Estimated by a model fitted to DFT

crystal & space group & case & functional & result \\
\hline
monoclinic zirconia & P2$_1$/c, #14 & Fe$_{Zr}$-La$_{Zr}$ associate & ML-HSE06 & association energy (> 0 is attractive) for neutral defects 0.93 eV \\
hexagonal lanthanum oxide & - & Fe$_{La}$-I$_{O}$ associate & surrogate HSE06 & association energy (> 0 is attractive) for (Fe$_{La}$-I$_{O}$)$^{×}$ from Fe$_{La}$′ + I$_{O}^{•}$ 1.44 eV \\
germanium & - & Bi$_{Ge}$-N$_{Ge}$ associate & estimated HSE06 & association energy (> 0 is attractive) for (Bi$_{Ge}$-N$_{Ge}$)$^{×}$ from Bi$_{Ge}^{•}$ + N$_{Ge}$′ 1.32 eV \\
α-alumina & R-3c, #167 & Ti$_{Al}$-Fe$_{i}$ associate & ML-predicted HSE06 & association energy (> 0 is attractive) for Fermi level at the conduction band minimum 0.81 eV \\
4H-silicon carbide & - & Pd$_{Si}$-Na$_{i}$ associate & ML-predicted HSE06 & association energy (> 0 is attractive) for (Pd$_{Si}$-Na$_{i}$)$^{×}$ from Pd$_{Si}$′ + Na$_{i}^{•}$ 0.8 eV \\
rutile germanium dioxide & - & Ga$_{Ge}$-Ga$_{Ge}$ associate & surrogate HSE06 & association energy (> 0 is attractive) for neutral defects 0.65 eV \\
low quartz (silica) & - & defect pair of a fluorine substitutional on oxygen and a vanadium interstitial & surrogate HSE06 & association energy (> 0 is attractive) for Fermi level at the valence band maximum -1.59 eV \\
diamond cubic Si & Fd-3m & Se on Si's site next to interstitial vanadium (V, which isn't a vacancy) & estimated HSE06 & association energy (> 0 is attractive) for (Se$_{Si}$-vanadium$_{i}$)$^{×}$ from Se$_{Si}^{×}$ + vanadium$_{i}^{×}$ 1.23 eV \\
beta-gallium oxide & C2/m, #12 & N$_{O}$-F$_{i}$ associate & estimated HSE06 & association energy (> 0 is attractive) for (N$_{O}$-F$_{i}$)$^{•}$ from N$_{O}^{•}$ + F$_{i}^{×}$ 1.33 eV \\
IGZO & P2/m, #10 & As$_{O}$-Li$_{Zn}$ associate, compositionally ordered alloy & surrogate HSE06 & association energy (> 0 is attractive) for (As$_{O}$-Li$_{Zn}$)$^{••••}$ from As$_{O}^{•••••}$ + Li$_{Zn}$′ 3.09 eV \\
aluminum nitride & - & Na$_{Al}$-Va$_{N}$ associate & ML-predicted HSE06 & association energy (> 0 is attractive) for Fermi level at the valence band maximum 1.85 eV \\
magnesium oxide & - & Cd$_{Mg}$-N$_{O}$ associate & ML-estimated HSE06 & association energy (> 0 is attractive) for Fermi level in the middle of the gap 0.33 eV \\
gallium nitride & - & P$_{Ga}$-Cu$_{i}$ associate & ML-predicted HSE06 & association energy (> 0 is attractive) for (P$_{Ga}$-Cu$_{i}$)$^{•••}$ from P$_{Ga}^{••}$ + Cu$_{i}^{•}$ -0.69 eV \\
monoclinic hafnium oxide & P2$_1$/c, #14 & Mn$_{Hf}$-H$_{i}$ associate & surrogate HSE06 & association energy (> 0 is attractive) for (Mn$_{Hf}$-H$_{i}$)′′ from Mn$_{Hf}$′′′ + H$_{i}^{•}$ 1.72 eV \\
hafnon (hafnium silicate) & - & defect pair of a cobalt interstitial and a vanadium interstitial & estimated HSE06 & association energy (> 0 is attractive) for (Co$_{i}$-vanadium$_{i}$)$^{••••}$ from Co$_{i}^{••}$ + vanadium$_{i}^{••}$ -1.09 eV \\
C & Fd-3m & Ge on C's site next to Te on C's site & ML-HSE06 & association energy (> 0 is attractive) for (Ge$_{C}$-Te$_{C}$)$^{×}$ from Ge$_{C}^{×}$ + Te$_{C}^{×}$ -1.13 eV \\
HZO & Pc, #7 & I$_{O}$-Li$_{i}$ associate, compositionally ordered alloy & ML-HSE06 & association energy (> 0 is attractive) for (I$_{O}$-Li$_{i}$)$^{••}$ from I$_{O}^{•}$ + Li$_{i}^{•}$ 0.04 eV \\
indium phosphide & - & Cl$_{P}$-F$_{P}$ associate & estimated HSE06 & association energy (> 0 is attractive) for (Cl$_{P}$-F$_{P}$)$^{×}$ from Cl$_{P}^{×}$ + F$_{P}^{×}$ 0.73 eV \\
zinc oxide & - & S$_{O}$-Cl$_{i}$ associate & surrogate HSE06 & association energy (> 0 is attractive) for Fermi level at the valence band maximum -0.09 eV \\
molybdenite (molybdenum disulfide) & P6$_3$/mmc, #194 & Lu$_{Mo}$-Si$_{Mo}$ associate & ML-HSE06 & association energy (> 0 is attractive) for neutral defects 0.41 eV \\
rhombohedral LaAlO3 & R-3c & B on La's site next to P on Al's site & ML-estimated HSE06 & association energy (> 0 is attractive) for (B$_{La}$-P$_{Al}$)$^{••}$ from B$_{La}^{×}$ + P$_{Al}^{••}$ 0.72 eV \\
cubic yttrium oxide & - & Cu$_{Y}$-Se$_{O}$ associate & estimated HSE06 & association energy (> 0 is attractive) for (Cu$_{Y}$-Se$_{O}$)$^{••}$ from Cu$_{Y}^{×}$ + Se$_{O}^{••}$ 2.83 eV \\
bixbyite indium oxide & Ia-3, #206 & Ga$_{In}$-Cl$_{i}$ associate & estimated HSE06 & association energy (> 0 is attractive) for (Ga$_{In}$-Cl$_{i}$)$^{•}$ from Ga$_{In}^{×}$ + Cl$_{i}^{•}$ 0.38 eV \\
gallium antimonide & - & Mg$_{Ga}$-Sn$_{Ga}$ associate & estimated HSE06 & association energy (> 0 is attractive) for neutral defects 0.97 eV \\